# A fitted model's guesses for possibly hypothetical materials (not first-principles results)

Calculations on the interface of SrZr₀.₅Ti₀.₅O₃ with Sr₀.₅Ca₀.₅TiO₃ (substrate: Ba₀.₅Pb₀.₅SnO₃(001)) with an ML model of a dielectric-dependent hybrid with spin–orbit coupling (remark: this method failed a lab check) yield a ΔE_v (SrZr₀.₅Ti₀.₅O₃ relative to Sr₀.₅Ca₀.₅TiO₃) of -0.46 eV.

Calculations on the interface of Ca₀.₅Pb₀.₅SnO₃ with SrZrO₃ (substrate: BiAl₀.₇₅Lu₀.₂₅O₃(001)) with an ML model of a dielectric-dependent hybrid with spin–orbit coupling (remark: this method failed a lab check) yield a ΔE_v (Ca₀.₅Pb₀.₅SnO₃ relative to SrZrO₃) of 1.32 eV.

Calculations on KNbO3/Sr0.5Pb0.5TiO3 on SrHfO3(001) with an ML model of a dielectric-dependent hybrid with spin–orbit coupling (remark: this method failed a lab check) yield a ΔE_v (KNbO₃ relative to Sr₀.₅Pb₀.₅TiO₃) of -0.51 eV.

With an ML model of a dielectric-dependent hybrid with spin–orbit coupling, we obtain for the interface of NaTa₀.₅Nb₀.₅O₃ with KTa₀.₅Nb₀.₅O₃ (substrate: Sr₀.₅Pb₀.₅Sn₀.₅Ti₀.₅O₃(001)) (remark: this method failed a lab check) a ΔE_v (NaTa₀.₅Nb₀.₅O₃ relative to KTa₀.₅Nb₀.₅O₃) of 0.00 eV.

With an ML model of a dielectric-dependent hybrid with spin–orbit coupling, we obtain for Ca0.5Pb0.5SnO3/AgSbO3 on LaAl0.75Sc0.25O3(001) (remark: this method failed a lab check) a ΔE_v (Ca₀.₅Pb₀.₅SnO₃ relative to AgSbO₃) of 0.21 eV.

With an ML model of a dielectric-dependent hybrid with spin–orbit coupling, we obtain for the interface of LaAl₀.₇₅Sc₀.₂₅O₃ with PbTiO₃ (substrate: AgTaO₃(001)) (remark: this method failed a lab check) a ΔE_v (LaAl₀.₇₅Sc₀.₂₅O₃ relative to PbTiO₃) of -1.15 eV.

Calculations on the interface of β-(Al₀.₃₇₅Ga₀.₆₂₅)₂O₃ with β-Al₀.₂₅In₀.₅Ga₁.₂₅O₃ (substrate: β-Al₁.₂₅In₀.₂₅Ga₀.₅O₃(010)) with an ML model of a dielectric-dependent hybrid with spin–orbit coupling (remark: this method failed a lab check) yield a ΔE_v (β-Al₀.₇₅Ga₁.₂₅O₃ relative to β-Al₀.₂₅In₀.₅Ga₁.₂₅O₃) of -0.17 eV.

With an ML model of a dielectric-dependent hybrid with spin–orbit coupling, we obtain for the interface of β-(In₀.₂₅Ga₀.₇₅)₂O₃ with β-Ga₂O₃ (substrate: β-Ga₂O₃(010)) (remark: this method failed a lab check) a ΔE_v (β-In₀.₅Ga₁.₅O₃ relative to β-Ga₂O₃) of 0.05 eV.

With an ML model of a dielectric-dependent hybrid with spin–orbit coupling, we obtain for the interface of YScO₃ with PbGeO₃ (substrate: NdGaO₃(001)) (remark: this method failed a lab check) a ΔE_v (YScO₃ relative to PbGeO₃) of -0.84 eV.

With an ML model of a dielectric-dependent hybrid with spin–orbit coupling, we obtain for the interface of KTaO₃ with Sr₀.₅Ca₀.₅SnO₃ (substrate: K₀.₅Ag₀.₅TaO₃(001)) (remark: this method failed a lab check) a ΔE_v (KTaO₃ relative to Sr₀.₅Ca₀.₅SnO₃) of 0.51 eV.

Calculations on the interface of KTa₀.₅Nb₀.₅O₃ with NaTaO₃ (substrate: GdScO₃(001)) with an ML model of a dielectric-dependent hybrid with spin–orbit coupling (remark: this method failed a lab check) yield a ΔE_v (KTa₀.₅Nb₀.₅O₃ relative to NaTaO₃) of 0.14 eV.

Calculations on β-Al0.25Ga1.75O3/β-Al0.5In0.5GaO3 on β-Al1.25Ga0.75O3(001) with an ML model of a dielectric-dependent hybrid with spin–orbit coupling (remark: this method failed a lab check) yield a ΔE_v (β-Al₀.₂₅Ga₁.₇₅O₃ relative to β-Al₀.₅In₀.₅GaO₃) of -0.33 eV.